Ca7CoSiRh3 (I4mm); ML-r²SCAN (remark: without LO-TO splitting); maximum zone-center phonon frequency (no LO-TO splitting) 325 cm-1
Ca2CoSbO6 (C2/m, no. 12); ML-r²SCAN+U (remark: without LO-TO splitting); maximum zone-center phonon frequency (no LO-TO splitting) 744 cm-1
La(SiN2)F (P21/m, no. 11); ML-r²SCAN (remark: without LO-TO splitting); maximum zone-center phonon frequency (no LO-TO splitting) 955 cm-1
LaYNi2Te5 (P1, no. 1); ML-r²SCAN (remark: without LO-TO splitting); maximum zone-center phonon frequency (no LO-TO splitting) 216 cm-1
AgRh(CO3)2 (C2/c); ML-r²SCAN (remark: without LO-TO splitting); maximum zone-center phonon frequency (no LO-TO splitting) 1500 cm-1
RbYMnWO6 (P21); ML-r²SCAN+U (remark: without LO-TO splitting); maximum zone-center phonon frequency (no LO-TO splitting) 841 cm-1
ErCrI4 (I41/a, no. 88); ML-r²SCAN+U (remark: without LO-TO splitting); maximum zone-center phonon frequency (no LO-TO splitting) 205 cm-1
Sr3Cu2Ag2As4 (P1, no. 1); ML-r²SCAN (remark: without LO-TO splitting); maximum zone-center phonon frequency (no LO-TO splitting) 216 cm-1